# Machine-learning estimates (not calculations)

[ML-DFT-r2SCAN] CaYO₄B (Pnma), T/K = 300: lattice thermal conductivity without isotope scattering = 4.6 W/mK
[ML-DFT-r2SCAN] MgZrV2O8 (I-4m2), at 300 K: lattice thermal conductivity without isotope scattering = 3.24 W/mK
[ML-r²SCAN+rVV10] CdCu₂SiTe₄ (I4̄2m): mean κ_lat at room temperature with no phonon–isotope scattering (r2SCAN phonon BTE) = 5.0 W/mK
[ML-DFT-r2SCAN] Al₉AgBaSe₁₅ (R3c), T/K = 300: lattice thermal conductivity without isotope scattering = 0.57 W/mK